Estimated by a model fitted to DFT

Crystal  Space group  System  Functional  Result
Si  -  Ag–Mn complex (AgSi–MnSi)  estimated HSE  binding energy (positive if they attract) (Fermi level at mid-gap) 1.4 eV
4H-SiC  P63mc  In on Si's site next to interstitial O  ML-predicted HSE  binding energy (positive if they attract) (In_Si(-1) + O_i(-2) → In_Si–O_i(-3)) -0.71 eV
bixbyite In2O3  Ia-3  Mo on In's site next to Nb on In's site  ML-predicted HSE  binding energy (positive if they attract) (Fermi level at the host's own trapped hole's level) -1.69 eV
HfO2  Pca21  Y on Hf's site next to interstitial O  ML-HSE  binding energy (positive if they attract) (between neutral defects) 0.74 eV
wurtzite GaN  P63mc  F on N's site next to Y on Ga's site  ML-estimated HSE  binding energy (positive if they attract) (between neutral defects) 0.8 eV
alpha-quartz GeO₂  -  Sc–vacancy complex (ScGe–VO)  ML-HSE  binding energy (positive if they attract) (Sc_Ge(0) + v_O(+2) → Sc_Ge–v_O(+2)) 1.27 eV
beta-Si₃N₄  -  Hf–C complex (Hf_Si–Cᵢ)  ML-estimated HSE  binding energy (positive if they attract) (Hf_Si(0) + C_i(+2) → Hf_Si–C_i(+2)) 0.62 eV
alpha-Al2O3  R-3c  Ge on Al's site next to In on Al's site  ML-predicted HSE  binding energy (positive if they attract) (Ge_Al(+1) + In_Al(0) → Ge_Al–In_Al(+1)) 0.06 eV
HfZrO₄  No. 7  Fe–vacancy complex (FeZr–VHf), an ordered alloy  ML-HSE  binding energy (positive if they attract) (between neutral defects) 0.55 eV
diamond-cubic Ge  Fd-3m  F on Ge's site next to Sn on Ge's site  ML-predicted HSE  binding energy (positive if they attract) (F_Ge(0) + Sn_Ge(0) → F_Ge–Sn_Ge(0)) 0.73 eV
Si₂N₂O  No. 36  As–F complex (AsN–FO)  ML-predicted HSE  binding energy (positive if they attract) (Fermi level at the valence band's top) -0.47 eV
zinc-blende GaAs  F-43m  O on As's site next to Y on Ga's site  ML-HSE  binding energy (positive if they attract) (between neutral defects) 1.06 eV
monoclinic Ga₂O₃  -  Li–Re complex (LiGa–ReGa)  ML-HSE  binding energy (positive if they attract) (Li_Ga(-1) + Re_Ga(+2) → Li_Ga–Re_Ga(+1)) 2.3 eV
GaP  -  Mg–O complex (MgGa–OP)  ML-HSE  binding energy (positive if they attract) (Mg_Ga(-1) + O_P(+1) → Mg_Ga–O_P(0)) 1.37 eV
rutile SnO₂  No. 136  N–S complex (NO–SO)  ML-estimated HSE  binding energy (positive if they attract) (between neutral defects) 0.15 eV
InP  -  La–Si complex (LaIn–SiP)  ML-predicted HSE  binding energy (positive if they attract) (La_In(0) + Si_P(-1) → La_In–Si_P(-1)) -0.11 eV
BN  No. 216  In–Si complex (InB–SiN)  ML-HSE  binding energy (positive if they attract) (In_B(0) + Si_N(0) → In_B–Si_N(0)) 0.31 eV
AlN  -  Mn–S complex (MnAl–SN)  surrogate HSE  binding energy (positive if they attract) (Mn_Al(+1) + S_N(+1) → Mn_Al–S_N(+2)) -0.17 eV
ceria (CeO2)  Fm-3m  Li on Ce's site next to interstitial O  ML-predicted HSE  binding energy (positive if they attract) (Li_Ce(-3) + O_i(-2) → Li_Ce–O_i(-5)) -0.2 eV
bixbyite Y₂O₃  -  Ca–Ni complex (Ca_Y–Niᵢ)  surrogate HSE  binding energy (positive if they attract) (Ca_Y(-1) + Ni_i(+1) → Ca_Y–Ni_i(0)) 0.56 eV
monoclinic ZrO₂  -  Ca–N complex (Ca_Zr–Nᵢ)  surrogate HSE  binding energy (positive if they attract) (Ca_Zr(0) + N_i(+3) → Ca_Zr–N_i(+3)) 1.05 eV
cubic Sc₂O₃  No. 206  P–vacancy complex (PSc–VSc)  ML-HSE  binding energy (positive if they attract) (P_Sc(0) + v_Sc(-3) → P_Sc–v_Sc(-3)) 0.73 eV